All values below are estimates from a machine-learned model of what the named method would give, not calculations or measurements. Some random noise has been added.

Note on a La–Na defect pair (La_Ge–Na_Si) in zinc-blende GeSi (ordered alloy phase): binding energy (positive if they attract) (between neutral defects) with ML-predicted HSE06 is about 2.93 eV.
With ML-predicted HSE06, the binding energy (neutral pair from neutral constituents, energy released on pairing) for As on O's site next to Mn on Si's site in Si2N2O (Cmc21) is 2.38 eV.
ML-predicted r²SCAN | one Sn atom in place of a host Si atom at the interface between Nb₃Sn and Si(100) (remark: an idealized interface) | segregation energy | about -0.4 eV
If you need the relaxed work of separation for Li₂CO₃(001) coated with Ir(001), with 8.7 B atoms per square nanometre at the boundary (remark: this method failed a lab check: a work of adhesion's change between two substrates), ML-predicted r2SCAN+rVV10 gives 0.8 J m-2.
We consider interstitial C trapped by a monovacancy with four Zn substituted in its first shell in diamond cubic Si (Fd-3m), for which the ML-predicted HSE06 sequential binding energy (energy with which the preformed neutral cluster holds one further neutral interstitial) is about 3.9 eV.
Question: For interstitial Cr next to interstitial F in diamond-cubic Ge (Fd-3m), what is the binding energy (positive if they attract) (between neutral defects) in ML-predicted HSE06? Answer: 0.9 eV.
The bulk-to-interface segregation energy for an extra Cl atom between lattice sites where PtGe meets Si(100) (remark: an idealized interface), according to ML-predicted r²SCAN, is about -1.3 eV.
At the ML-predicted HSE06 level, the incremental binding energy (separate cluster and interstitial minus the combined complex, all neutral) for a single C interstitial held at a complex of one vacancy and two In on adjoining lattice sites in diamond-cubic Ge (Fd-3m) is about 4.4 eV.
For an interface holding a sheet density of 9.8e14 C atoms per cm² between W(110) and Mo-ended Mo₂B(001) (remark: not checked against measurements), the ML-predicted r²SCAN interfacial work of separation is 5.2 J m-2.
Note that the ML-predicted r²SCAN segregation energy (minimum dopant energy over interface sites minus its energy within the semiconductor) for the Na interstitial at the Ta₀.₉Nb₀.₁O₂.₅/Si(100) interface (remark: an idealized interface; a learned potential made the glass) is about -3.4 eV.
ML-predicted r2SCAN+rVV10 puts the work of separation after relaxation for NiAl(110) deposited over 13.6 atoms of C per square nanometre on Hf-ended SrHfO₃(101) (remark: this method failed a lab check: a work of adhesion's change between two substrates) at about 0.4 J m-2.
ML-predicted HSE06 predicts the interstitial trapping energy for a monovacancy with two Mg substituted in its first shell in diamond-cubic Ge with an interstitial Fe atom attached (remark: all defects neutral) to be about 1.9 eV.
Result for Ta at an interstitial site held at a cluster of two Si substituted next to a vacancy in diamond-cubic Ge (Fd-3m), ML-predicted HSE06 level, sequential binding energy (energy with which the preformed neutral cluster holds one further neutral interstitial): 4.2 eV.
The ML-predicted HSE06 number for the E$_{bind}$ for neutral pair from neutral constituents (positive means attraction) of a pair made of the Pd interstitial and a vacant Sc site in C-type Sc$_2$O$_3$ is about 8.07 eV.
ML-predicted r²SCAN puts the segregation energy for the Li interstitial located at the Si(100)/ErLaO₃ boundary (remark: an idealized interface; a learned potential made the glass) at -2.11 eV.
The ML-predicted r²SCAN number for the segregation energy (dopant energy at the best interface site minus that inside the semiconductor) of a single Mo interstitial at the interface of Si(100) with an overlayer of AlN₀.₁₄O₁.₂₉ (remark: an idealized interface; a learned potential made the glass) is 0.4 eV.
